Machine-learning estimates, not calculations

* PrPt₂(110)/GdGaO₃(001): surrogate r2SCAN+rVV10 (remark: this method failed a lab check: work of separation) work of separation 2.15 J/m²
* Pd₂Si(0001)/HfS₂(0001): surrogate r2SCAN+rVV10 (remark: this method failed a lab check: work of separation) work of separation 1.03 J/m²
* K(110) in contact with CaMoO₄(112): surrogate r2SCAN+rVV10 (remark: this method failed a lab check: a work of adhesion's change between two substrates) work of separation 0.68 J/m²
* NbGa₃(112)/Pb(111): surrogate r2SCAN+rVV10 work of separation 1.47 J/m²